FrGeSe (Pmn21) / ML-r2SCAN+rVV10 / formation energy: -0.74 eV per atom
ZnO(0001)/PdPb2 interface / ML-r2SCAN with HSE06 band edges (remark: this method failed a lab check) / electron barrier: -0.44 eV
monoclinic Nb8Rh (Pm, no. 6) / ML-r2SCAN, quasi-harmonic to first order / mean linear thermal expansion at 300 K by r2SCAN: 6.8 10⁻⁶/K
monoclinic Sc6As5Se (C2/m, no. 12), (1 0 -1) facet / ML-PBEsol / surface energy: 0.74 J/m²
hexagonal ScW4C5 (P63/mmc, no. 194) / ML-r2SCAN, from the Fermi surface / mean plasma frequency: 3.19 eV
rhombohedral La3Hf3Mg6N8 (R3m, no. 160), (11-20) facet / ML-RPBE / adsorption energy of OH by RPBE: -2.31 eV
hexagonal Co2SbAs (P-6m2, no. 187) / ML-r2SCAN+rVV10 / shear modulus: 75 GPa
amorphous SiO2/HfO2 with a mixed-oxide dipole layer (50% Al, 50% Li) / ML-r2SCAN (remark: a learned potential made the glass; this method failed a lab check; the HfO2 is largely crystalline) / threshold shift: -0.511 V
orthorhombic AgCu2TaSe4 (Pma2, no. 28), (1 0 0) facet / ML-r2SCAN / ionization energy: 4.90 eV
glassy Ge49Sb16Ga6Se29 / ML-r2SCAN+D3 (remark: a learned potential made the glass) / formation energy: -0.09 eV/atom
monoclinic Ag2BeSiS4 (Pc, no. 7), (0 1 0) facet / ML-r2SCAN+rVV10 / ionization energy: 6.23 eV
rhombohedral NbPt3Zn2 (R-3, no. 148) / ML-r2SCAN / plasma frequency: 3.94 eV